# Values estimated by a neural network for possibly hypothetical materials (not calculations)

- cubic TaC(100)/cubic RbGeI₃(100): ML-r2SCAN+rVV10 with HSE06 band edges (remark: this method failed a lab check) ΦBn 0.2 eV
- fcc Ag(100)/rhombohedral CdCN₂(011̄2): ML-r2SCAN+rVV10 with HSE06 band edges (remark: this method failed a lab check) ΦBn 2.1 eV
- hexagonal NbSe₂(0001)/orthorhombic PtO₂(010): ML-r2SCAN+rVV10 with HSE06 band edges (remark: this method failed a lab check) ΦBn 0.7 eV
- orthorhombic TiSi(210)/tetragonal BAsO₄(100): ML-r2SCAN+rVV10 with HSE06 band edges (remark: this method failed a lab check) ΦBn 1.3 eV
- orthorhombic ScGe₂(010)/rock-salt MgO(100): ML-r2SCAN+rVV10 with HSE06 band edges (remark: this method failed a lab check) ΦBn 2.6 eV
- tetragonal Ta₅Si₃(110)/scheelite CaWO₄(001): ML-r2SCAN+rVV10 with HSE06 band edges (remark: this method failed a lab check) ΦBn 0.9 eV
- orthorhombic NiSi(001)/orthorhombic Sb₂Se₃(101): ML-r2SCAN+rVV10 with HSE06 band edges (remark: this method failed a lab check) ΦBn 0.5 eV
- orthorhombic LaRh(001)/orthorhombic Sr₃Sn₂O₇(100): ML-r2SCAN+rVV10 with HSE06 band edges (remark: this method failed a lab check) ΦBn 0.0 eV
- L12 ScRh₃(110)/cubic InAs(110): ML-r2SCAN+rVV10 with HSE06 band edges (remark: this method failed a lab check) ΦBn -0.3 eV
- rhombohedral MoB₂(011̄2)/tetragonal ZnP₂(001): ML-r2SCAN+rVV10 with HSE06 band edges (remark: this method failed a lab check) ΦBn 0.9 eV
- hexagonal Ti₅Si₃(101̄0)/cubic SiC₂N₄(110): ML-r2SCAN+rVV10 with HSE06 band edges (remark: this method failed a lab check) ΦBn 2.6 eV
- P63/mmc PdTe(10-10) on P-4m2 CdZnTe2(100) [zincblende (110)]: ML-r2SCAN+rVV10 with HSE06 band edges (remark: this method failed a lab check) ΦBn 1.1 eV
- cubic TiN(100)/orthorhombic BiVO₄(010): ML-r2SCAN+rVV10 with HSE06 band edges (remark: this method failed a lab check) ΦBn 0.3 eV
- cubic CoSi₂(111)/monoclinic Cu₂SiS₃(010): ML-r2SCAN+rVV10 with HSE06 band edges (remark: this method failed a lab check) ΦBn 1.4 eV
- orthorhombic V₂B₃(010)/SnSe(100) [Pnma]: ML-r2SCAN+rVV10 with HSE06 band edges (remark: this method failed a lab check) ΦBn -0.1 eV
- Fm-3m InTe(100) on Fm-3m PbSe(100): ML-r2SCAN+rVV10 with HSE06 band edges (remark: this method failed a lab check) ΦBn 0.0 eV
- P63/mmc Mg(0001) on Pmn21 Ag3PSe4(010): ML-r2SCAN+rVV10 with HSE06 band edges (remark: this method failed a lab check) ΦBn 0.5 eV
- cubic HfN(100)/monoclinic Al₂O₃(100): ML-r2SCAN+rVV10 with HSE06 band edges (remark: this method failed a lab check) ΦBn 0.9 eV
- Pnma PdGe(011) on P63/m Si3N4(10-10): ML-r2SCAN+rVV10 with HSE06 band edges (remark: this method failed a lab check) ΦBn 4.0 eV
- tetragonal Sn(110)/rhombohedral RbLuO₂(0001): ML-r2SCAN+rVV10 with HSE06 band edges (remark: this method failed a lab check) ΦBn 4.3 eV
- Imm2 Cu2SnTe3(010) on F-43m ZnSe(110): ML-r2SCAN+rVV10 with HSE06 band edges (remark: this method failed a lab check) ΦBn 1.0 eV
- P6/mmm ScB2(11-20) on P42/mbc PdSe(100): ML-r2SCAN+rVV10 with HSE06 band edges (remark: this method failed a lab check) ΦBn 0.1 eV
- B2 YAg(111)/c-BN(110): ML-r2SCAN+rVV10 with HSE06 band edges (remark: this method failed a lab check) ΦBn 2.5 eV
- B2 TbMg(100)/trigonal HfS₂(0001): ML-r2SCAN+rVV10 with HSE06 band edges (remark: this method failed a lab check; 4f levels left out) ΦBn 0.2 eV
- cubic HfRu(110)/tetragonal CuGaSe₂(101): ML-r2SCAN+rVV10 with HSE06 band edges (remark: this method failed a lab check) ΦBn 0.5 eV
- cubic TiIr₃(110)/thortveitite-type In₂Si₂O₇(010): ML-r2SCAN+rVV10 with HSE06 band edges (remark: this method failed a lab check) ΦBn 1.0 eV
- Im-3m W(100) on Pbca PdSe2(001): ML-r2SCAN+rVV10 with HSE06 band edges (remark: this method failed a lab check) ΦBn 0.4 eV
- monoclinic Hf₂Te(001)/monoclinic B₄C(010): ML-r2SCAN+rVV10 with HSE06 band edges (remark: this method failed a lab check) ΦBn 2.1 eV
- bcc W(110)/hexagonal WSe₂(0001): ML-r2SCAN+rVV10 with HSE06 band edges (remark: this method failed a lab check) ΦBn 0.6 eV
- hexagonal Mn₅Ge₃(0001)/cubic C(111), fit 2: ML-r2SCAN+rVV10 with HSE06 band edges (remark: this method failed a lab check) ΦBn 4.1 eV
- orthorhombic TiSi(210)/rhombohedral MgCN₂(112̄0): ML-r2SCAN+rVV10 with HSE06 band edges (remark: this method failed a lab check) ΦBn 2.4 eV
- tetragonal ZrSiSe(001)/tetragonal AlInAs₂(001) [zincblende (100)]: ML-r2SCAN+rVV10 with HSE06 band edges (remark: this method failed a lab check) ΦBn 1.4 eV